# Machine-learning estimates for possibly hypothetical materials (not simulated directly)

Task: estimate the ML-r2SCAN meta-GGA result for PmPd2Tl in Fm-3m, #225.
Answer: shear modulus 22.8 GPa

Task: estimate the ML-r2SCAN meta-GGA result for Ta4PtZn2 in Cmmm, #65.
Answer: shear modulus 103 GPa

Task: estimate the ML-r2SCAN+rVV10 result for Te2Nb3Br in P-1, #2.
Answer: shear modulus 28.8 GPa

Task: estimate the ML-r2SCAN meta-GGA result for Ra2Ta2S7 in Cmcm, #63.
Answer: shear modulus 22.4 GPa

Q: What does ML-r2SCAN+rVV10 give for Tl2PdAs4S8 in C2/c, #15?
A: The shear modulus is 9.0 GPa.

Task: estimate the ML-r2SCAN meta-GGA result for Na3MnPO6 in C2/m, #12.
Answer: shear modulus 53 GPa

Q: What does ML-r2SCAN meta-GGA give for LuY17Bi6O36 in P1?
A: The shear modulus is 45.5 GPa.

Q: What does ML-r2SCAN+rVV10 give for AlGe2As in P222_1, #17?
A: The shear modulus is 46.0 GPa.